Crystal  Functional  Remark  ΔE_c (CaZrO3 relative to CaSn0.5Ge0.5O3) [eV]
CaSn0.5Ge0.5O3/CaZrO3 heterostructure grown on SrTiO3(001)  an ML model of a dielectric-dependent hybrid + spin-orbit coupling  this method failed a lab check  1.8